Surrogate-model predictions

We ran ML-estimated HSE06 on the Pt_Si-Sn_Ge pair in zinc-blende SiGe (an ordered alloy) (remark: shallow levels aren't counted) and found that its ε(0/-1) − E_V is 0.61 eV. We ran ML-predicted HSE06 on substitutional Mn on the Ga sublattice next to a S_As substitution in zinc-blende GaAs and found that its Fermi-level-dependent binding energy at the conduction band's bottom is 0.69 eV. We ran ML-HSE06 on a complex of interstitial Cr and Na occupying one Hf site at nearest-neighbour separation in monoclinic HfO2 and found that its binding energy of the pair in charge state 0 is 3.29 eV. When the 1NN complex of a single Be atom replacing Zr with the Ti_Hf substitutional defect in HfZrO4 in Pc (an ordered alloy) is calculated with estimated HSE06, the fixed-charge binding energy for Be_Zr(-1) + Ti_Hf(0) → Be_Zr–Ti_Hf(-1) is 0.28 eV.